Estimated by a model fitted to DFT

With ML-estimated r2SCAN+rVV10, we obtain for YAg(110) [Pm-3m]/BaPd(010) [Cmcm] a work of separation (WoS) of 1.1 J m-2.
With ML-estimated r2SCAN+rVV10, we obtain for CaTiO3(010) [Pnma]/NaN3(01-12) [R-3m] a work of separation (WoS) of 0.7 J m-2.
Calculations on LaZn(110) [Pm-3m]/Cu3Sn(001) [Pmmn] with ML-estimated r2SCAN+rVV10 yield a work of separation (WoS) of 2.1 J m-2.
With ML-estimated r2SCAN+rVV10, we obtain for Pb(111) on BaWO4(101) (scheelite structure) (remark: this method failed a lab check: a work of adhesion's change between two substrates) an interfacial cleavage energy of 0.4 J m-2.
With ML-estimated r2SCAN+rVV10, we obtain for Pd2Si(0001) [P-62m]/BP(111)A [F-43m] (remark: this method failed a lab check: work of separation) a work of separation (WoS) of 2.6 J m-2.
With ML-estimated r2SCAN+rVV10, we obtain for TaIr3(100) [Pm-3m]/Zr3Ge(100) [P4_2/n] a work of separation (WoS) of 5.2 J m-2.
Calculations on Mo2C(111) [Pbcn]/Ni(100) [Fm-3m] with ML-estimated r2SCAN+rVV10 yield a work of separation (WoS) of 4.3 J m-2.
Calculations on TbAs(100) [Fm-3m]/CoSn2(101) [I4/mcm] with ML-estimated r2SCAN+rVV10 yield a work of separation (WoS) of 1 J m-2.